Values estimated by a neural network

With ML-r2SCAN+rVV10, we obtain for Cr₅B₃(001) on LiCl(100) (remark: this method failed a lab check) a work of separation of 0.77 J/m².
With ML-r²SCAN, we obtain for a dilute Ga solute in Ir (Fm-3m) a heat of solution from its element of -0.46 eV.
With ML-r²SCAN, we obtain for a-HfO₂–Ta₂O₅–Al₂O₃–ZrO₂ (71.5 mol% HfO₂, 17.6 mol% Ta₂O₅, 3.6 mol% Al₂O₃, 7.3 mol% ZrO₂) (remark: a learned potential made the glass) a static dielectric constant of 18.7.
With ML-r²SCAN, we obtain for tetragonal NaTlCu₂F₈ (No. 97) a mean electron mass of 2.74 m_e.
With ML-HSE, we obtain for tetragonal SrZrAs₂(001) surface (No. 122) (from the bulk band edges) an ionization energy of 4.42 eV.
With ML-r2SCAN+rVV10, we obtain for orthorhombic SnGe₃Te₄ (No. 31) (remark: without LO-TO splitting) a top optical phonon of 160 cm-1.
With ML-r2SCAN+rVV10 with HSE06 band edges, we obtain for interstitial Li in trigonal mercuric telluride (No. 154) (at the defect's most favorable μ limit) (remark: further charges may be stable) a formation energy with Fermi level in mid gap of 0.39 eV.
With an ML model of a dielectric-dependent hybrid with spin–orbit coupling, we obtain for a KNbO₃/Ba₀.₅Pb₀.₅HfO₃ heterostructure on NaNbO₃(001) (remark: this method failed a lab check) an electron barrier from the first layer into the second of 1.51 eV.
With ML-r²SCAN, we obtain for trigonal Al₂ScTi₅N₉H₂ (No. 156) an energy of formation of -1.58 eV/atom.
With ML-r²SCAN, we obtain for monoclinic Cr₆C₅ (No. 12) a phonon-limited resistivity at 300 K of 81 μΩ cm.
With ML-r2SCAN with hybrid band edges, we obtain for ML WSe₂ with an a-DyO₁.₀₉N₀.₂₇ overlayer (remark: a learned potential made the glass; this method failed a lab check; 4f levels left out) an electron barrier of 2.31 eV.
Calculations on monoclinic RaZn₃Pd₄F₁₆(001) surface (No. 15) (from the bulk band edges) with ML-r²SCAN yield an ionization energy of 6.63 eV.
With ML-r2SCAN+rVV10, we obtain for monoclinic Ba₂Ni₅Ge₄(310) surface (No. 12) a work function of 3.41 eV.
With ML-r²SCAN, we obtain for tetragonal Y₂Zn₉Co₄GePt₂ (No. 122) a plasma frequency of 2.25 eV.
Calculations on MgAg2Sr (R3) with ML-r²SCAN (remark: without LO-TO splitting) yield a top optical phonon of 214 cm-1.
With ML-r²SCAN, we obtain for monoclinic Ir₃O₅ (No. 14) an estimated band gap of 0.00 eV.
With ML-r2SCAN with HSE06 band edges, we obtain for the TiAl/4H-SiC(000-1) contact (remark: this method failed a lab check) an electron barrier of 0.87 eV.
Calculations on the TiS/InGaP₂(110) contact with ML-r²SCAN yield an interface energy of 0.83 J/m².
Calculations on an In₀.₁₂₅Ga₀.₈₇₅N/In₀.₂₅Ga₀.₇₅N heterostructure on In₀.₁₂₅Ga₀.₈₇₅N(10−10) with ML-HSE06 with spin–orbit coupling (remark: this method failed a lab check) yield an electron barrier from the first layer into the second of -0.27 eV.
Calculations on orthorhombic YScTe₃ (No. 43) with ML-HSE yield an estimated band gap of 0.97 eV.
Calculations on rhombohedral LaNb₃(01-12) surface (No. 166) with ML-r²SCAN yield a work function of 3.11 eV.
With an ML model of the study of a defect (r2SCAN, against HSE06's band edges, with one trapped carrier's self-interaction removed), we obtain for interstitial B in hexagonal zinc sulphide (No. 186) (remark: further charges may be stable) a defect's formation energy in mid-gap, under the growth that favours it of 4.37 eV.
Calculations on a stack of two SrNiF₄ monolayers with ML-r2SCAN+rVV10 (remark: this method failed a lab check) yield a work of separation of 0.375 J/m².
Calculations on Fe(110) in contact with BeO(10−10) with ML-r2SCAN+rVV10 (remark: this method failed a lab check) yield a work of separation of 1.09 J/m².
With ML-r2SCAN+rVV10, we obtain for a-TiO₂–La₂O₃ (66.7 mol% TiO₂, 33.3 mol% La₂O₃) (remark: a learned potential made the glass) a density of 5.28 g/cm³.
Calculations on the Co(Zr) alloy at 550 K with ML-r²SCAN yield a free energy of segregation to grain boundaries of -1.00 eV.
With ML-r2SCAN+rVV10, we obtain for the (211) surface of Na2TeBr4 (I4/mmm) a surface energy of 0.19 J/m2.
Calculations on orthorhombic Ba₃Ga₈(010) surface (No. 71) with ML-r²SCAN yield a work function of 3.03 eV.
Calculations on tetragonal ZnTe₄S₈ (No. 87) with ML-r²SCAN yield a shear modulus of 11.4 GPa.
With ML-r2SCAN, quasi-harmonic to first order, we obtain for orthorhombic MnSb₂Ge₃ (No. 62) a mean linear thermal expansion at 300 K by r2SCAN of 11.8 10⁻⁶/K.
Calculations on hexagonal Ba₂Pb (No. 176) with ML-r2SCAN+rVV10 yield a mean lattice thermal conductivity with one isotope of each element at 300 K by the Boltzmann equation in r2SCAN of 0.65 W/(m K).
Calculations on W(110) in contact with YOF(0001) with ML-r2SCAN+rVV10 (remark: this method failed a lab check) yield a work of separation of 0.57 J/m².